Machine-learning estimates for materials that may not exist (not first-principles results):

With ML-r2SCAN with HSE06 band edges, we obtain for an interstitial H atom in NaCaPO4 (Pnma) (remark: further charges may be stable) an ε(+1/0) − Ev of 4.37 eV.